1. Fe3Ni3Si2 (space group Pmmm), (100) surface: ML-r²SCAN γ_surf 2.21 J m⁻²
2. Tc2As3 (space group P-1, No. 2): ML-r2SCAN+rVV10 K0 148 GPa
3. Ga2TiVO6 (space group C2/c, No. 15): ML-r2SCAN+U and HSE06 static k value 14.4
4. Ga (010)/C (111) (diamond structure): ML-r2SCAN+rVV10 with HSE06 band edges barrier height ΦBn 3.90 eV
5. Pm-3m RbHgF3 (110)/R-3c LaAlO3 (11-20) interface: ML-r2SCAN+rVV10 (remark: this method failed a lab check) work of interfacial separation 1.98 J m⁻²
6. bodieite (Bi2(SO4)(TeO3)2), N atom occupying an O lattice site (NO), at the defect's most favorable μ limit: ML-r2SCAN with HSE06 band edges (remark: further charges may be stable) formation energy (EF = Eg/2) 2.97 eV
7. MgSSe (Se fraction 0.1875)/GaSb heterostructure on a (001) In0.8125Al0.1875P substrate: ML-HSE06 + spin-orbit coupling (remark: this method failed a lab check) VBO (MgS0.8125Se0.1875 relative to GaSb) -2.49 eV
8. amorphous GaScOxNy (Ga:Sc = 66:34, O:N = 93:7): an ML model of a learned potential ρ 4.19 g/cm3
9. ZnIn2O4 (space group Pnma, No. 62): ML-HSE high-frequency dielectric constant ε∞ 3.94
10. Ca0.5Pb0.5SnO3/K0.5Ag0.5Ta0.75Nb0.25O3 heterostructure on a (001) SrHf0.75Ti0.25O3 substrate: an ML model of a dielectric-dependent hybrid + spin-orbit coupling (remark: this method failed a lab check) VBO (Ca0.5Pb0.5SnO3 relative to K0.5Ag0.5Ta0.75Nb0.25O3) 0.38 eV
11. CsAgCrO4 (space group P21/c, No. 14): ML-HSE high-frequency dielectric constant ε∞ 3.31
12. CoNi3Be2(112) (space group P4/mmm, No. 123): ML-r²SCAN work function φ 4.88 eV